Values estimated by a neural network for real and hypothetical materials (not first-principles results):

ReIrB (space group C2/m, monoclinic) | ML-DFT-r2SCAN | 650 nm reflectance: 59.5 %